Machine-learning estimates, not calculations

surrogate r2SCAN+rVV10 predicts that RuAl (111) on top of cubic La (111) has an interfacial work of separation of 4.36 J m-2. surrogate r2SCAN+rVV10 gives Pd₃Sn (100) on top of ThP (100) an interfacial work of separation of 3.14 J m-2. surrogate r2SCAN+rVV10 gives TiSi₂ (010) (Fddd) on top of CoSi₂ (111) an interfacial work of separation of 2.72 J m-2. surrogate r2SCAN+rVV10 predicts that TaB₂ (101̄1) on top of MgPd (100) has an interfacial work of separation of 2.97 J m-2. surrogate r2SCAN+rVV10 gives Pmmn Cu3Al(001) on C2/m Ni3Sn4(100) an interfacial work of separation of 2.89 J m-2. surrogate r2SCAN+rVV10 gives Pm-3n Cr3Si(100) on P42/mnm RuO2(101) an interfacial work of separation of 3.93 J m-2. surrogate r2SCAN+rVV10 gives P4/mmm MnPt(101) on I4/mmm Sr2ZnN2(001) (remark: this method failed a lab check: work of separation) an interfacial work of separation of 1.22 J m-2. surrogate r2SCAN+rVV10 gives HoTl (110) on top of DyCl₃ (021) (remark: this method failed a lab check: work of separation) an interfacial work of separation of 1.14 J m-2. surrogate r2SCAN+rVV10 predicts that I-42d CuBSe2(110) on Pnna BiTaO4(010) has an interfacial work of separation of 0.36 J m-2. surrogate r2SCAN+rVV10 gives Ti₂O (101̄0) on top of KPrS₂ (101̄4) (remark: this method failed a lab check: work of separation) an interfacial work of separation of 1.54 J m-2. surrogate r2SCAN+rVV10 predicts that HfC (100) on top of Fe (100) has an interfacial work of separation of 2.68 J m-2. surrogate r2SCAN+rVV10 gives RuAl (110) on top of ScSb (100) an interfacial work of separation of 2.48 J m-2. surrogate r2SCAN+rVV10 predicts that cubic GaN (111)A on top of hexagonal MoTe₂ (0001) has an interfacial work of separation of 0.57 J m-2. surrogate r2SCAN+rVV10 gives NiB (010) on top of Y₂BiO₂ (103) an interfacial work of separation of 1.6 J m-2. surrogate r2SCAN+rVV10 predicts that NiPS₃ (001) on top of OsP₂ (001) has an interfacial work of separation of 0.87 J m-2. surrogate r2SCAN+rVV10 predicts that Cs₂S₃ (010) on top of La₂O₂S (011̄1) has an interfacial work of separation of 0.35 J m-2.